cadmium beryllium telluride (Cd3BeTe4) (I-42m, #121) was studied in ML-r2SCAN+rVV10, where its hole eff. mass equals 0.57 m_e.
tantalum molybdenum oxide (TaMoO4) (I41md, #109) was studied in ML-r2SCAN+U, where its hole eff. mass equals 2.13 m_e.
F3 Ga2 Mn1 O4 S1 (P21/m, #11) was studied in ML-r2SCAN+U, where its hole eff. mass equals 8.8 m_e.
copper chromium titanium oxide (CuCrTiO4) (C2/m, #12) was studied in ML-r2SCAN+U, where its hole eff. mass equals 4.4 m_e.
ordered PbBr1.5Cl0.5 (C2/m, #12) was studied in ML-r2SCAN+rVV10, where its hole eff. mass equals 1.77 m_e.
AlSbTeO6 (P312) was studied in ML-DFT (r2SCAN), where its hole eff. mass equals 0.96 m_e.
Within ML-r2SCAN+rVV10, without spin-orbit coupling, averaged at 300 K, over all directions, Na3 Ni4 O8 Sb1 (P-1, #2) is found to have a direction-averaged hole mass of 4.8 m_e.
Zn4Te3Se (Pmm2) was studied in ML-r2SCAN+rVV10, where its hole eff. mass equals 0.44 m_e.
francium sodium molybdenum bromide (Fr2NaMoBr6) (Fm-3m, #225) was studied in ML-r2SCAN+U, where its hole eff. mass equals 2.69 m_e.
Within ML-DFT (r2SCAN), Ga2 O6 Sr1 Ti1 (R-3, #148) is found to have a hole eff. mass of 3.05 m_e.
Within ML-r2SCAN+rVV10, lithium magnesium beryllium hydride (LiMgBe2H7) (P422, #89) is found to have a hole eff. mass of 1.58 m_e.
Within ML-r2SCAN+rVV10, C8H10Cl2 (C2/c, #15) is found to have a hole eff. mass of 4.4 m_e.
Ba3Gd4O9 (R32) was studied in ML-r2SCAN, averaged at 300 K, over all directions, where its direction-averaged hole mass equals 4.0 m_e.
Within ML-DFT (r2SCAN), Na4Bi12I7ClO16 (P21/m) is found to have a hole eff. mass of 1.69 m_e.
Within ML-DFT (r2SCAN), titanium cadmium silver fluoride (TiCd4Ag3F15) (F23, #196) is found to have a hole eff. mass of 25.1 m_e.
Within ML-r2SCAN+U, nickel cobalt aluminum sulfide (Ni3Co2Al4S12) (P21/c, #14) is found to have a hole eff. mass of 2.26 m_e.
barium strontium beryllium phosphide (Ba2SrBe2P4) (P-1, #2) was studied in ML-HSE06 with spin-orbit coupling where it matters, averaged at 300 K, over all directions, where its ⟨m_h*⟩ (HSE06) equals 0.46 m_e.
C20H36Cl2YN12O8 (P-1, #2) was studied in ML-r2SCAN+rVV10, where its hole eff. mass equals 18.6 m_e.
C26H34Cl2N6O4 (P-1, #2) was studied in ML-r2SCAN+rVV10, where its hole eff. mass equals 10.5 m_e.
strontium beryllium tin sulfide (Sr2BeSnS5) (Cmc21, #36) was studied in ML-DFT (r2SCAN), where its hole eff. mass equals 1.38 m_e.
As2H16C21O (Cc, #9) was studied in ML-r2SCAN+rVV10, where its hole eff. mass equals 10.5 m_e.
Within ML-HSE06 with spin-orbit coupling where it matters, averaged at 300 K, over all directions, Mg4InSbTe4 (Imm2) (carriers: holes) is found to have a ⟨m_h*⟩ (HSE06) of 0.56 m_e.
Cr1 Ge2 S14 Y6 (P1, #1) was studied in ML-r2SCAN+rVV10, without spin-orbit coupling, averaged at 300 K, over all directions, where its direction-averaged hole mass equals 13.3 m_e.
Within ML-r2SCAN+rVV10, C11H19NO (P21) is found to have a hole eff. mass of 10.7 m_e.